Output of a DFT surrogate for materials that may not exist.

ML-DFT-HSE06 gives O_N in ordered Ga0.75Al0.25N [I-42m] (remark: further charges may be stable) a trap level E_t − E_v (0/+) of 3.67 eV.
ML-r2SCAN+rVV10 predicts that a film of Cu(001) on CaO(001) (remark: this method failed a lab check) has an ideal work of separation of 0.88 J/m².
ML-r2SCAN with hybrid band edges predicts that the a-C0.7P0.3O2.15–GaN interface (remark: a learned potential made the glass; this method failed a lab check) has a conduction-band offset ΔE_c (C0.7P0.3O2.15 minus GaN) of 4.27 eV.
ML-r2SCAN+rVV10 with HSE06 band edges gives the CuMnAs(001) [P4/nmm]/Cu2WO4(001) [I-42m] interface (remark: this method failed a lab check) a Schottky barrier Φ_n of 1.00 eV.
ML-r2SCAN+rVV10 with HSE06 band edges gives P63mc InN(10-10) on Fd-3m ZnAl2S4(110) an E_v(InN) - E_v(ZnAl2S4) of 0.58 eV.
ML-DD-RSH-CAM with spin-orbit coupling predicts that Sc2Mg3O8 [R-3m] has a predicted band-gap energy of 7.16 eV.
ML-DFT-r2SCAN predicts that the (110) surface of Au8Ga [Cmcm] has a vacuum work function of 4.94 eV.
ML-r2SCAN+rVV10 gives CsKCdBr4 [P21/m] (temperature: 300) an isotopically pure average lattice thermal conductivity at 300 K (r2SCAN, BTE) of 0.273 W m⁻¹ K⁻¹.
ML-DFT-r2SCAN gives MoTi4C5 [C2/m] an ω_p of 4.12 eV.
ML-r2SCAN+D4 gives ordered LaBr0.4Cl0.6N [Cmmm] an E_form of -1.97 eV/atom.
ML-DFT-r2SCAN gives neutral V_Ga in Ga7Fe2 [Pbam] (Ga-rich growth conditions) an E_f of 0.89 eV.
ML-DFT-r2SCAN predicts that Y3TeS [P2_1/m] has a G of 35.1 GPa.
ML-r2SCAN+U predicts that the Cr–I antisite pair in CrLaIO6 [P-31c] (charge: 0) has a total energy change on exchanging the positions of two nearby atoms of 1.75 eV.
ML-DFT-r2SCAN predicts that CaVO6P [P2_1/c] has an E_form of -2.82 eV/atom.
ML-PBE0 gives P on N's site in Y3InN4 [R-3m] (remark: further charges may be stable) a trap level E_t − E_v (0/+) of 0.51 eV.
ML-DFT-r2SCAN gives ZnAu2Ag3 [P4/mmm] a G of 23.6 GPa.
ML-r2SCAN+rVV10 predicts that Pca21 HfO2(210) on R-3m Sb2Te2Se(0001) (remark: this method failed a lab check) has an ideal work of separation of 0.47 J/m².
ML-DFT-r2SCAN gives a dilute Sn solute in Pt [Fm-3m] a solution enthalpy referenced to the pure solute element of -1.45 eV.
ML-r2SCAN+rVV10 gives Cs6Si6GeS16 [C2/c] a K_0 of 15.1 GPa.
ML-HSEsol gives Sn2ZrSe4 [Pbam] a static dielectric constant κ of 27.2.
ML-r2SCAN+rVV10 gives amorphous silicon lanthanum germanium oxynitride (Si0.64La0.24Ge0.12O0.752N0.752) (remark: a learned potential made the glass) a Young modulus of 118 GPa.
ML-DFT-r2SCAN gives Al2HgSe4 [P1] a r2SCAN electronic dielectric constant of 6.34.
ML-r2SCAN+rVV10 with HSE06 band edges predicts that Cl_O in VO(PO4) (vanadyl phosphate) [P4/n] (remark: further charges may be stable) has a trap level E_t − E_v (0/+) of 1.70 eV.
ML-r2SCAN+rVV10 gives PtSn4Ni7Se4S8 [P2_1] a G of 43.0 GPa.
ML-DFT-r2SCAN gives a (010)-oriented SnSc3Hf7As9N surface [P-1] a vacuum work function of 4.13 eV.
ML-r2SCAN with hybrid band edges gives the a-Hf0.7Si0.3O2–WS2 monolayer interface (remark: a learned potential made the glass; this method failed a lab check) a conduction-band offset ΔE_c (Hf0.7Si0.3O2 minus WS2) of 1.98 eV.
ML-r2SCAN with HSE06 band edges predicts that Fe on Ca's site in Ca2ScSbO6 [P21/c] (in the growth that favours it most) (remark: further charges may be stable) has a defect formation energy at mid-gap of 1.15 eV.
ML-DFT-r2SCAN predicts that AuY4C2 [Cmcm] has a predicted band-gap energy of 0.00 eV.
ML-r2SCAN+rVV10 on a learned potential's paths gives Sr migration by the vacancy mechanism in Sr2ThS4 [I4/mmm] (charge: 2, path: the easiest) an activation energy for migration of 0.79 eV.
ML-r2SCAN+rVV10 with HSE06 band edges predicts that Ru(0001) on CdF2(111) (fluorite structure) has a Schottky barrier Φ_n of 0.63 eV.
ML-DFT-HSE06 gives amorphous Sc0.42Si0.34Sr0.24O1.55 (remark: a learned potential made the glass) a predicted E_g including tail states of 5.42 eV.
ML-DFT-r2SCAN gives amorphous Bi0.51Pb0.31Si0.18O1.44 (remark: a learned potential made the glass) a dielectric constant κ (static) of 20.0.